Estimates from a network trained on simulations for real and hypothetical materials

ML-r2SCAN+rVV10 predicts that amorphous Si47Al31Mg14B8 oxide (remark: a learned potential made the glass) has a dens. of 2.55 g/cm3.

ML-r2SCAN+rVV10 gives a-Te55As23Ge22 (remark: a learned potential made the glass) a dens. of 5.27 g/cm3.

ML-r2SCAN+rVV10 gives amorphous Zn54S37Mg9 oxide (remark: a learned potential made the glass) a dens. of 4.04 g/cm3.

ML-r2SCAN+rVV10 gives a-HfO2-ZnO-ZrO2 (molar ratio 64:22:14) (remark: a learned potential made the glass) a dens. of 8.34 g/cm3.

ML-r2SCAN+rVV10 gives amorphous Zr71La29 oxide (remark: a learned potential made the glass) a dens. of 5.72 g/cm3.

ML-r2SCAN+rVV10 gives amorphous Si27Sb13Ge15Se45 (remark: a learned potential made the glass) a dens. of 4.07 g/cm3.

ML-r²SCAN predicts that amorphous Fe60Y18H19Si3 (remark: a learned potential made the glass) has a dens. of 6.12 g/cm3.

ML-r2SCAN+rVV10 gives a-Se56Sb33Zn11 (remark: a learned potential made the glass) a dens. of 5.18 g/cm3.

ML-r2SCAN+rVV10 predicts that a-Sb37S32Ge31 (remark: a learned potential made the glass) has a dens. of 4.76 g/cm3.

ML-r²SCAN gives Fe73B25Co2 amorphous alloy (remark: a learned potential made the glass) a dens. of 7.29 g/cm3.

ML-r2SCAN+rVV10 predicts that a-Si0.88B0.12O1.16N0.52 (remark: a learned potential made the glass) has a dens. of 2.43 g/cm3.

ML-r²SCAN gives Co44Fe44Nb12 amorphous alloy (remark: a learned potential made the glass) a dens. of 8.35 g/cm3.

ML-r2SCAN+rVV10 predicts that a-Al2O3-Ta2O5-B2O3 (molar ratio 74:18:8) (remark: a learned potential made the glass) has a dens. of 4.40 g/cm3.

ML-r2SCAN+rVV10 gives a-Ba57Sb29As14 (remark: a learned potential made the glass) a dens. of 5.17 g/cm3.

ML-r2SCAN+rVV10 predicts that amorphous La82Sc18 oxide (remark: a learned potential made the glass) has a dens. of 5.91 g/cm3.

ML-r2SCAN+rVV10 gives a-S49Te33Al18 (remark: a learned potential made the glass) a dens. of 3.84 g/cm3.